Note: every value here is a machine-learned estimate of the named method's result; none was calculated or measured. Some random noise has been added.

Result for the H interstitial held at a dopant-vacancy complex of composition Si3V in α-Ge, ML-estimated DFT-HSE06 level, capture energy (drop in energy on adding one neutral interstitial to the neutral cluster): 2.2 eV.
Result for a pair made of a substitutional aluminum impurity at the germanium site and a substitutional fluorine impurity at the germanium site in zinc-blende Si$_{0.5}$Ge$_{0.5}$ (an ordered alloy), ML-estimated DFT-HSE06 level, binding energy E$_{b}$ (neutral defects, isolated defects minus complex): 1.05 eV.
The entry for Ge containing an extra Co atom between lattice sites attached to a dopant-vacancy complex of composition CV (remark: all defects neutral) records the ML-estimated DFT-HSE06 interstitial trapping energy as about 4.2 eV.
ML-estimated DFT-HSE06 puts the interstitial-to-cluster binding energy for the complex formed when an extra Fe atom between lattice sites joins the Ge4V complex in silicon (remark: all defects neutral) at about 3.27 eV.
With exchange and correlation described by ML-estimated DFT-HSE06, the E_bind (neutral pair from neutral constituents, energy released on pairing) for vanadium on Si's site next to interstitial Hf in zinc-blende SiGe (F-43m, an ordered alloy) is about 1.9 eV.
ML-estimated DFT-HSE06 | a Sr–Ni defect pair (Sr$_{\mathrm{Ge}}$–Ni$_{\mathrm{i}}$) in zinc-blende Si$_{0.5}$Ge$_{0.5}$ (ordered alloy structure) | complex binding energy (positive = bound) for neutral defects | 2.6 eV
Within the ML-estimated DFT-HSE06 approximation, the stepwise interstitial binding energy for a complex of one vacancy and one N on adjoining lattice sites in diamond cubic Si (Fd-3m, no. 227) with the W_i defect attached (remark: all defects neutral) takes the value 3.4 eV.
The binding energy of the complex for neutral defects (energy released on pairing) obtained with ML-estimated DFT-HSE06 for S on Ge's site next to Sn on Si's site in zinc-blende SiGe (F-43m, an ordered alloy) is 1.1 eV.
For Mo at an interstitial site adjacent to a substitutional Be impurity in Si, the ML-estimated DFT-HSE06 complex binding energy (positive = bound) for neutral defects is 2.11 eV.
Going by ML-estimated DFT-HSE06, the pairing energy (> 0 is attractive) for neutral defects for Cl_Si-Na_Si in Si-I should be 3.5 eV.
The ML-estimated DFT-HSE06 pair binding energy (neutral defects, positive means attraction) for a Ta-for-Si substitution paired with a Co interstitial in zinc-blende Si0.5Ge0.5 (ordered alloy phase) is 1.9 eV.
